Values estimated by a neural network for real and hypothetical materials

At the ML-r2SCAN+rVV10 shifted to the HSE06 gap level, CsNb2PS10 (C2/c) shows a refractive index along the c axis at 589 nm of 2.69. At the ML-r²SCAN level, CsLi2BS3 (Pnma, #62) shows a single-crystal elastic constant C33 of 40 GPa. At the ML-r²SCAN level, Th2Te3 (Pnma, #62) (remark: probably metallic, and in good metals electrons carry most of the heat) shows a lower limit of lattice thermal conductivity of 0.409 W m⁻¹ K⁻¹. At the ML-r²SCAN level, WNi6Pt5 (Immm, #71) shows an estimated energy gap including spin-orbit interaction of 0.00 eV. According to ML-r²SCAN, CaAu7Si2 (P-1, #2) has an imaginary part of the interband dielectric function at 1 eV of 39.7. According to ML-r2SCAN+rVV10 with HSE06 band edges, V on Mg's site in MgZnTe2 (I-42d) (in the growth that favours it most) (remark: further charges may be stable) has a ΔE_f(q = +2) with the Fermi energy at the VBM of 0.43 eV. At the ML-r2SCAN+rVV10 level, TlCoCl6 (R-3m, #166) shows an effective mass of conduction electrons within the a–b plane of 3.4 m_e. At the ML-r²SCAN level, La2Ni2Sn (P4/mbm, #127) shows a longitudinal wave speed c_L of 3.72 km s⁻¹. According to ML-r2SCAN+U shifted to the HSE06 gap, FeCoO3 (P-1, #2) has a η_max of an ideal 0.5 μm thick solar cell (direct transitions only) of 6.9 %. According to ML-r2SCAN with HSE06 band edges, a Ca monovacancy in CaLaGaTiO6 (Pc, #7) (in the growth that favours it most) (remark: further charges may be stable) has a ΔE_f(q = -1) with the Fermi energy at the VBM of 4.58 eV. At the ML-r²SCAN level, VPd9Ag2 (P4/mmm, #123) shows a density of states at the Fermi level of 1.00 per eV per atom. According to ML-r²SCAN, Hf4Nb8V3W6 (Pmm2, #25) has a perceptual lightness L* of 80.1. According to ML-r²SCAN, Zr6Al3ZnCu3 (Cm) has a real part ε_1 of the complex permittivity for 633 nm light of -0.4. At the ML-r2SCAN+rVV10 level, Al3Sc(111) on top of TeO2(100) (remark: this method failed a lab check) shows a Young contact angle θ_Y of 51 °. According to ML-r2SCAN shifted to the HSE06 gap, CaB2Se4 (Cccm) has a direct absorption onset at α = 1 μm⁻¹ of 3.52 eV. At the ML-r2SCAN+rVV10 level, a neutral Cd monovacancy in Hg4CdSe5 (I-4m2, #119) shows a ΔM_tot per vacancy of 0.003 Bohr magnetons. According to ML-r2SCAN+rVV10, Ba2ScAg (R3m, #160) has a θ_Debye of 115 K. At the ML-r²SCAN level, Mg2(NbO3)(OH) (Pbca, #61) shows an estimated volume deformation potential of the minimum direct band gap of -0.13 eV. At the ML-r²SCAN level, Tl2KReO4 (I-4, #82) shows a c-axis electron effective mass of 1.39 m_e. At the ML-r²SCAN level, Ti4PdCu (P4/mmm) shows a perceptual lightness L* of 83.0. According to ML-r²SCAN, Bi2CuS4 (P21/m, #11) has a R(450 nm) of 38.8 %. At the ML-DD-r2SCANH with spin-orbit coupling level, Ca3Al7N9 (R-3m) shows a DD-r²SCANH E_g(min. direct) − E_g(fundamental) of 0.094 eV. At the ML-r2SCAN and HSE06 level, Ca3O2I2 (P21/c, #14) shows an intensity of the strongest IR band of 850 km/mol. At the ML-r²SCAN level, Rh2PtSn4 (C2/m, #12) shows a ρλ figure of merit along the worst transport axis of 34.3 ×10⁻¹⁶ Ω m². According to ML-r2SCAN+U, Zn2Fe4Cu3Ni6O15 (P21, #4) has a net magnetic moment μ of 0.003 μB per atom. According to ML-r²SCAN, a BaCa2GaO4F(100) slab (I4/mcm, #140) has a mean in-plane tensile surface stress of 0.40 N/m. At the ML-r²SCAN level, Pt5AuZn2 (Pbam, #55) shows a ratio of absorption cross-section to particle volume for a small sphere suspended in water at wavelengths of 700 to 1350 nm of 4.11 μm²/μm³. At the ML-r2SCAN with HSE06 band edges level, a F-on-S substitution in gold(I) sulfide (P43212, #96) (in the growth that favours it most) (remark: further charges may be stable) shows a ΔE_f(q = 0) with the Fermi energy at the VBM of 1.73 eV. At the ML-HSE06 level, TlBa2AlO5 (Ima2, #46) shows an estimated direct gap E_g^dir of 2.28 eV. According to ML-r²SCAN, La2CrAgC (P4/mmm, #123) has a transverse sound velocity of 2.48 km s⁻¹. At the ML-r2SCAN+rVV10 level, CsYMnSe3 (Cmcm, #63) shows a first-moment Debye temperature of 245 K. At the ML-r2SCAN with HSE06 band edges level, YB2 on Ga2AsSb(001) (remark: this method failed a lab check) shows a Schottky barrier Φ_p of 0.39 eV.